amorphous Ta49Fe31Al20 oxide was studied in ML-r²SCAN (remark: a learned potential made the glass), where its static dielectric constant equals 15.1.

Within ML-r²SCAN, the (131) surface of ZrZn2Si2 (Cmcm) is found to have a work function of 4.36 eV.

ErLiSe2 (I4_1md) was studied in ML-HSE, where its electronic permittivity equals 6.00.

Within an ML model of a dielectric-dependent hybrid + SOC, the interface of BaTiO3 with Pb0.5Ba0.5ZrO3, (001) orientation, at the in-plane lattice constant of SrTiO3 (remark: this method failed a lab check) is found to have an electron barrier from the first layer into the second of 1.08 eV.

Within ML-r2SCAN with HSE06 band edges, S-site N in Co2Ge3S3 (R-3) (in the growth that favours it most) (remark: further charges may be stable) is found to have a formation energy with Fermi level in mid gap of 2.15 eV.

Within ML-r2SCAN+rVV10 with HSE06 band edges, a vacancy on the Hf sublattice in Mg2HfS4 (Pnma) (remark: further charges may be stable) is found to have a transition level above valence band (0/-1) of 1.46 eV.

Cd-site In in cadmium(II) selenide (P6_3mc) was studied in ML-HSE (remark: further charges may be stable), where its transition level above valence band (+1/0) equals 1.58 eV.

Within ML-r2SCAN+rVV10 with HSE06 band edges, a H interstitial defect in Ca10SnGeTe12 (P-1) (in the growth that favours it most) (remark: further charges may be stable) is found to have a formation energy with Fermi level in mid gap of 1.51 eV.

Within ML-r²SCAN, Sr7Hf4Co12Sn16Pt (Cm) is found to have an estimated band gap of 0.00 eV.

Ti5N7 (P4/mmm) was studied in ML-r²SCAN, where its shear modulus equals 122 GPa.

SiH9C3ICl2 (P3) was studied in ML-r2SCAN+rVV10 (remark: without LO-TO splitting), where its highest zone-center phonon frequency equals 3197 cm-1.

Mn4SnTe8 (R-3m) was studied in ML-r2SCAN+rVV10, where its bulk modulus equals 31.8 GPa.

amorphous Ga27Si33P40 was studied in ML-r2SCAN+rVV10 (remark: a learned potential made the glass), where its Young's modulus equals 85 GPa.

Within ML-r²SCAN, the (10-1) surface of Gd2Si2Se7 (P2_1/c) is found to have an ionization energy of 6.01 eV.

The (11-1) surface of LiAlSeS (Cc) was studied in ML-r²SCAN, where its adsorption energy of H by r2SCAN equals 0.84 eV.

Within ML-HSE06 + SOC, In0.75Al0.25As0.3125P0.125Sb0.5625/Hg0.3125Mg0.6875Te on Zn0.125Cd0.875Te(001) (remark: this method failed a lab check) is found to have a hole barrier from the first layer into the second of 0.73 eV.

NiMnF6 (R-3m) was studied in ML-HSE, where its electronic permittivity equals 2.86.

Hg0.25Mg0.75S0.4375Se0.5625/Ge on InP(110) was studied in ML-HSE06 + SOC (remark: this method failed a lab check), where its hole barrier from the first layer into the second equals -1.99 eV.

KNaHfF6 (P312) was studied in ML-r²SCAN, where its mean electron effective mass equals 0.65 m_e.

Within ML-r²SCAN, the (110) surface of TbThSi2 (P2_1/m) is found to have a work function of 3.16 eV.

Within ML-r²SCAN, Sc3Co8Al (R3m) is found to have a mean linear thermal expansion at 300 K of 12.2 ppm/K.

glassy Al2O3-SiO2-La2O3 (molar ratio 39.5:45:15.5) was studied in ML-r²SCAN (remark: a learned potential made the glass), where its formation energy equals -3.21 eV/atom.

Within ML-r2SCAN with HSE06 band edges, interstitial O in CsNb3O8 (Ibam) (remark: further charges may be stable) is found to have a transition level above valence band (+1/0) of 1.58 eV.

LaTmCo2Sn2Ir6 (R-3m) was studied in ML-GGA-PBEsol, where its bulk modulus equals 201 GPa.